Estimated by a model fitted to DFT

α-quartz SiO2 in P3221, complex of Sc substituting for Si and the F_O substitutional defect at nearest-neighbour separation / ML-estimated HSE06 (remark: shallow levels aren't counted) / depth of the +1/0 level below the CBM: 7.31 eV
monoclinic HfO2 in P21/c, first-neighbour pair formed by a single Sn atom replacing Hf and one Cu atom in place of a host Hf atom / surrogate HSE06 (remark: shallow levels aren't counted) / depth of the -1/-2 level below the CBM: 3.67 eV
HfZrO4 in Pc, nearest-neighbour pair of Zr at an interstitial site and the H interstitial, an ordered alloy / estimated HSE06 (remark: shallow levels aren't counted) / +3/+1 level below the conduction band minimum: 1.86 eV
monoclinic ZrO2, Hf at a site normally held by Zr next to P substituting for O / ML-predicted HSE06 (remark: shallow levels aren't counted) / charge transition level (+3/+2) below the conduction band minimum: 2.76 eV
wurtzite GaN, Cd on Ga's site next to Hf on Ga's site / ML-estimated HSE06 (remark: shallow levels aren't counted) / transition level below conduction band (+1/0): 3.13 eV
bixbyite Y2O3, complex of Zn at a site normally held by Y and a single As atom replacing Y at nearest-neighbour separation / ML-estimated HSE06 (remark: shallow levels aren't counted) / ε(+2/+1) measured down from the conduction band edge: 4.86 eV
diamond (C), complex of a N atom occupying a C site and interstitial F / ML-predicted HSE06 (remark: shallow levels aren't counted) / E_C − ε(0/-1): 0.68 eV
beta-Ga2O3, complex of In on the Ga sublattice and Re at a site normally held by Ga at nearest-neighbour separation / ML-HSE06 (remark: shallow levels aren't counted) / distance of the +2/+1 level below the conduction band: 1.7 eV
wurtzite BeO, nearest-neighbor pair of Te replacing an O atom and Ni in place of one Be atom / ML-estimated HSE06 (remark: shallow levels aren't counted) / energy of the +1/0 transition below the conduction band bottom: 7.09 eV
zircon, ZrSiO4, first-neighbour pair formed by substitutional P on the Si site and an interstitial Be atom / ML-estimated HSE06 (remark: shallow levels aren't counted) / transition level below conduction band (-1/-3): 0.2 eV